Crystal  Space group  Case  Method  Median relaxation time of heat-carrying phonons [ps]
Cd1 Se1  P6_3/mmc  at T = 300 K  ML-r²SCAN  3.29